Estimated by a model fitted to DFT

cubic LaZn(110) on top of orthorhombic IrGe(001) by surrogate r2SCAN+rVV10 → interfacial work of separation 2.86 J m-2
orthorhombic AuSn4(010) on top of A15 Cr3Si(110) by surrogate r2SCAN+rVV10 → interfacial work of separation 3.06 J m-2
NiAl(110) in contact with BeAl2O4(101) (olivine type) by surrogate r2SCAN+rVV10 (remark: this method failed a lab check: a work of adhesion's change between two substrates) → interfacial work of separation 1.1 J m-2
hexagonal Hf(10-11) on top of orthorhombic LaOS(110) by surrogate r2SCAN+rVV10 (remark: this method failed a lab check: work of separation) → interfacial work of separation 2.6 J m-2
fcc Pt(111) on top of orthorhombic InS(101) by surrogate r2SCAN+rVV10 (remark: this method failed a lab check: work of separation) → interfacial work of separation 1.76 J m-2
P63/mmc Nb2GaC(10-10) on Cmc21 Si2N2O(100) by surrogate r2SCAN+rVV10 (remark: this method failed a lab check: work of separation) → interfacial work of separation 2.01 J m-2
cubic LiBr(110) on top of half-Heusler LiZnP(110) by surrogate r2SCAN+rVV10 → interfacial work of separation 0.76 J m-2
P6/mmm NbB2(10-11) on C2/m BaBiO3(10-1) by surrogate r2SCAN+rVV10 (remark: this method failed a lab check: work of separation) → interfacial work of separation 2.75 J m-2